Machine-learning estimates for known or invented materials

the R-3c InBO3 (10-11)/C2/c Nb2O5 (111) interface was studied in ML-r²SCAN+rVV10 with HSE06 band edges, where its valence-band edge of InBO3 above that of Nb2O5 equals 0.0 eV.
the P6_3/mmc MoS2 (0001)/Fd-3m Si (111) interface, coincidence cell 3 was studied in ML-r²SCAN+rVV10 with HSE06 band edges, where its valence-band edge of MoS2 above that of Si equals -0.1 eV.
Within ML-r²SCAN+rVV10 with HSE06 band edges, Amm2 BaTiO3(010) on F-43m CuI(110) is found to have a valence-band edge of BaTiO3 above that of CuI of -2.5 eV.
the P-4m2 CdZnTe2 (112) [zincblende (110)]/Pmn2_1 Ag3PS4 (100) interface was studied in ML-r²SCAN+rVV10 with HSE06 band edges, where its valence-band edge of CdZnTe2 above that of Ag3PS4 equals 0.8 eV.
P21/c Ca3WO6(001) on F-43m GaN(110) was studied in ML-r²SCAN+rVV10 with HSE06 band edges, where its valence-band edge of Ca3WO6 above that of GaN equals -1.8 eV.
Within ML-r²SCAN+rVV10 with HSE06 band edges, the C2/c BiVO4 (010)/P6_3mc CdBr2 (0001) [4H polytype] interface is found to have a valence-band edge of BiVO4 above that of CdBr2 of 0.1 eV.
the P6_3mc BeO (10-10)/Ima2 Sr2In2O5 (100) interface was studied in ML-r²SCAN+rVV10 with HSE06 band edges, where its valence-band edge of BeO above that of Sr2In2O5 equals -2.8 eV.
the Pnma LaScO3 (001)/Pnma GeSe (100) interface was studied in ML-r²SCAN+rVV10 with HSE06 band edges, where its valence-band edge of LaScO3 above that of GeSe equals -2.7 eV.
the P-42_1m BaTe3 (100)/Pm-3m KTaO3 (100) interface was studied in ML-r²SCAN+rVV10 with HSE06 band edges, where its valence-band edge of BaTe3 above that of KTaO3 equals 1.7 eV.
Within ML-r²SCAN+rVV10 with HSE06 band edges, the P31c Ge3N4 (10-10)/Fm-3m LiF (100) interface is found to have a valence-band edge of Ge3N4 above that of LiF of 4.0 eV.
the Pmc2_1 ScAlN2 (010) [wurtzite (10-10)]/4H SiC (11-20) interface was studied in ML-r²SCAN+rVV10 with HSE06 band edges, where its valence-band edge of ScAlN2 above that of SiC equals -1.6 eV.
the P6_3mc AlN (11-20)/F-43m CuI (110) interface was studied in ML-r²SCAN+rVV10 with HSE06 band edges, where its valence-band edge of AlN above that of CuI equals -1.9 eV.
Within ML-r²SCAN+rVV10 with HSE06 band edges, the P4_2/mbc PdSe (001)/P4/nmm BiOCl (001) interface is found to have a valence-band edge of PdSe above that of BiOCl of 2.9 eV.
Within ML-r²SCAN+rVV10 with HSE06 band edges, the C2/m SrBi2O4 (100)/P2_12_12_1 GeF2 (011) interface is found to have a valence-band edge of SrBi2O4 above that of GeF2 of 0.8 eV.
Within ML-r²SCAN+rVV10 with HSE06 band edges, the Ama2 Sr2SnS4 (010)/P6_3/mmc InSe (0001) interface is found to have a valence-band edge of Sr2SnS4 above that of InSe of 0.3 eV.
Within ML-r²SCAN+rVV10 with HSE06 band edges, I41/a SrZnF4(001) on Pcca BiGaO3(001) is found to have a valence-band edge of SrZnF4 above that of BiGaO3 of -3.1 eV.